Estimates, from a fitted model

Columns: ML-estimated formation enthalpy per atom [eV/atom]; ML-estimated rigidity modulus [GPa]; ML-estimated average volume per atom [Å³/atom]; ML-estimated linear thermal expansion coefficient [10⁻⁶ K⁻¹]; ML-estimated incompressibility [GPa]
CaFeS2 (I-42d) -1.4 22.9 21.2 12.5 58
PbZr4 -0.33 40.6 22.8 9.6 100
cesium dibromoiodide -1.2 4.81 39.3 50.5 9
Au2Mo 0.08 66 16.26 11.2 190
O3RhTm -2.5 85 11.10 8.2 200
Ga2Gd2I2O5 -2.6 29.0 19.38 11.2 59
F11Ir2Y -2.4 16.2 13.90 16.7 33
Eu0.8Sr0.2O -3.2 56 17.05 15.3 100
EuOF -3.8 56 13.79 12.2 130
Nd4O17Ru2Sn2 -2.4 55 13.32 8.5 140
CaFInO4Si -3.0 55 12.27 8.8 110
P2Te3 0.04 17.2 27.5 18.1 28
CsKSe -1.3 6.7 40.2 32.7 16
Li2S3Ti -1.5 31.8 16.35 23.6 50
SmMn6As3H4O16 -1.9 37.8 11.83 9.5 90
Se8TlV6 -0.9 37.4 19.25 13.1 74
Rb2Te2Zn -1.0 8.2 38.5 27.0 18
C6Cl4N2 0.17 4.95 17.26 31.2 9
Br3C5Cl4Nb -0.36 5.9 23.8 29.1 11
Ag2Sb 0.01 20.8 20.4 21.5 73
Nd3O8Re -3.1 63 13.53 8.7 140
DyY2 -0.07 24.2 32.4 9.6 41
BaK2N12 0.00 11.6 16.39 31.4 25
Er3Lu5O17V2 -3.6 72 12.77 7.8 150